ML estimates for real and hypothetical materials (not first-principles results).

## PtCu(001) surface (C2/m, no. 12)
ML-RPBE results
CO adsorption energy using the revised PBE functional of Hammer, Hansen and Nørskov: -1.25 eV

## ZnGa6CuNi24Sb4 (Pmmn, no. 59), Cu and Zn on each other's sites, charge: 0
ML-DFT (r2SCAN) results
site-exchange energy for two neighboring atoms: -0.14 eV

## Ca3SiO4(301) surface (I4/mcm, no. 140)
ML-DFT (r2SCAN) results
surface energy: 0.72 J/m^2

## MnNi10Al9(210) surface (I4/m, no. 87)
ML-RPBE results
OH adsorption energy using the revised PBE functional of Hammer, Hansen and Nørskov: -0.48 eV

## bilayer TaS2Cl2
ML-r²SCAN+rVV10 results
remark: this method failed a lab check
work of separation: 0.228 J/m^2

## Fm-3m TiN(100) on R-3m KPrS2(10-14), fit 2
ML-r²SCAN+rVV10 with HSE06 band edges results
remark: this method failed a lab check; 4f levels left out
electron barrier height: 0.44 eV

## PbSnO3/LaAl0.5Y0.5O3 on BaSnO3(001)
an ML model of a dielectric-dependent hybrid + SOC results
remark: this method failed a lab check
conduction band offset of LaAl0.5Y0.5O3 with respect to PbSnO3: 3.00 eV

## amorphous Si62Zr38 oxide
ML-r²SCAN+rVV10 results
remark: a learned potential made the glass
energy of formation: -3.19 eV/atom

## HfO2(010) (Pbca) covered by ZrSiSe(001) (P4/nmm)
ML-r²SCAN+rVV10 results
remark: this method failed a lab check
work of separation: 0.52 J/m^2

## TmTl(110) (Pm-3m) deposited on Ba2SnO4(001) (I4/mmm)
ML-r²SCAN+rVV10 with HSE06 band edges results
remark: this method failed a lab check; 4f levels left out
electron barrier height: 0.13 eV

## P4/mmm NbRu(101) on Fd-3m ZnGa2O4(100)
ML-r²SCAN+rVV10 results
remark: this method failed a lab check
work of separation: 3.28 J/m^2

## Si0.875Sn0.125/GaAs on Si0.5Ge0.5(001)
ML-HSE06 + SOC results
remark: this method failed a lab check
valence band offset of Si0.875Sn0.125 with respect to GaAs: 0.02 eV

## ZrCoSn (P-62m, no. 189), Co and Sn on each other's sites, charge: 0
ML-DFT (r2SCAN) results
site-exchange energy for two neighboring atoms: 2.00 eV

## LaRh6Si4 (P-6m2), (0001) surface
an ML model of the study of adsorption in HSE06 (starting from r²SCAN's structures) results
E_ads of CO (HSE06): -2.42 eV

## Ga2AsSb(001) covered by LaGe
ML-r²SCAN with HSE06 band edges results
remark: this method failed a lab check
electron barrier height: -0.16 eV

## amorphous Si72Ti28 oxide
ML-r²SCAN+rVV10 results
remark: a learned potential made the glass
dens.: 2.50 g/cc

## CdF2(111) (Fm-3m)/Mg2Sn(110) (Fm-3m) heterostructure, fit 2
ML-r²SCAN+rVV10 with HSE06 band edges results
valence band offset of CdF2 with respect to Mg2Sn: -5.20 eV

## La2Pt6Zn(0001) surface (P-3m1, no. 164)
ML-BEEF-vdW, on RPBE's structures results
adsorption energy ΔE_H calculated with the BEEF-vdW functional: -0.39 eV

## SrW2O2(P2O7)2 (P21/c), (100) surface, from the bulk band edges
ML-hybrid DFT (HSE06) results
ionization potential (IP): 7.79 eV

## Fe2Co4OsF (Cmcm, no. 63)
ML-DFT (r2SCAN) results
plasma energy: 3.43 eV

## Zn(10-10)/monolayer PdS2
ML-r²SCAN+rVV10 with HSE06 band edges results
remark: this method failed a lab check
electron barrier height: 0.53 eV

## YAg3PdO4 (Pnma)
ML-DFT (r2SCAN) results
average LTC at 300 K excluding isotope scattering, from r2SCAN Boltzmann transport calculations: 2.94 W m-1 K-1

## MnHCl3 (Cm, no. 8)
ML-r²SCAN+rVV10 results
electron band mass: 3.4 m_e

## V2N5Ga2 (I4/mmm, no. 139)
ML-DFT (r2SCAN) results
bulk resistivity at room temperature: 70 μΩ-cm

## ZrO2(001) (tetragonal zirconia structure)–TiN(001) interface
ML-r²SCAN+rVV10 results
remark: this method failed a lab check
work of separation: 1.19 J/m^2

## bilayer ScSe3
ML-r²SCAN+rVV10 results
remark: this method failed a lab check
work of separation: 0.380 J/m^2

## Pd (Fm-3m), dilute Zr solute
ML-DFT (r2SCAN) results
enthalpy of solution from the pure element: -3.67 eV

## a-ZrO2 covered by crystalline HfTiN2
ML-DFT (r2SCAN) results
remark: a learned potential made the glass; this method failed a lab check
metal gate effective work function: 3.54 eV

## P42/mnm MgF2(101) on P6422 TaSi2(10-11)
ML-r²SCAN+rVV10 results
remark: this method failed a lab check
work of separation: 0.71 J/m^2

## LaScO3/PbTiO3 heterojunction on a (001) NdScO3 substrate
an ML model of a dielectric-dependent hybrid + SOC results
remark: this method failed a lab check
valence band offset of LaScO3 with respect to PbTiO3: -1.14 eV

## PaPt2Al (P63/mmc), (11-24) surface
ML-DFT (r2SCAN) results
surface energy: 1.71 J/m^2

## amorphous Se0.74Sb0.26
ML-hybrid DFT (HSE06) results
remark: a learned potential made the glass
predicted Eg (without band tails): 1.39 eV